orthorhombic MnOs11Te6H2 (Imm2) was studied in ML-DFT-r2SCAN, where its shear elastic modulus equals 65 GPa. Within ML-DFT-r2SCAN, tetragonal Sc9In2Ga (P4/mmm) is found to have a formation energy of -0.35 eV per atom. Within ML-DFT-r2SCAN, cubic LiSiIrIn (F-43m) is found to have an estimated bandgap of 0.00 eV. Within ML-DFT-HSE06, cubic Bi4Te5S (Im-3m) is found to have an estimated bandgap of 0.46 eV. Within ML-r2SCAN+rVV10, orthorhombic K2SnH3F (Amm2) is found to have an electron effective mass m* of 0.47 m_e. the In0.3125Ga0.6875As–Cd0.5Mg0.5S heterointerface, (001) orientation, at the in-plane lattice constant of GaSb was studied in ML-HSE06 + SOC (remark: this method failed a lab check), where its conduction band lineup (Cd0.5Mg0.5S measured from In0.3125Ga0.6875As) equals 0.71 eV. monoclinic HoTiO3Cl (C2/m) was studied in ML-r2SCAN+rVV10 (remark: 4f levels left out), where its estimated bandgap equals 3.73 eV. Within ML-DFT-HSE06, TlAgZn2As2Se4Sn2 (I222) is found to have an estimated bandgap of 1.27 eV. Within ML-r2SCAN with HSE06 band edges, W on the Lu site (WLu) in monoclinic NaLuW2O8 (P2/c) (remark: further charges may be stable) is found to have a trap level E_t − E_v (+/0) of 3.93 eV. Within ML-DFT-HSE06, monoclinic Hf3CO3 (P21/m) is found to have an estimated bandgap of 0.00 eV. a-Ti27Se73 was studied in ML-DFT-r2SCAN (remark: a learned potential made the glass), where its static relative permittivity equals 18.2. Within ML-DFT-r2SCAN, trigonal Nb5Sn12Ge8N25 (P-3m1) is found to have an estimated bandgap of 0.00 eV.